Machine-learning estimates, not calculations

## P3_221 CaIr2P2(10-10) grown on Fm-3m SrS(100)
surrogate r2SCAN+rVV10 results
ideal work of separation: 0.9 J m⁻²

## Pm-3m TaIr3(111) grown on Pm-3m NbRh3(100)
surrogate r2SCAN+rVV10 results
ideal work of separation: 5.5 J m⁻²

## Pm-3n Mo3Ge(100) on Pnma Ni3B(001)
surrogate r2SCAN+rVV10 results
ideal work of separation: 4.8 J m⁻²

## P6/mmm LaGa2(10-11) grown on P6_3/mmc Ru(10-11)
surrogate r2SCAN+rVV10 results
ideal work of separation: 3.5 J m⁻²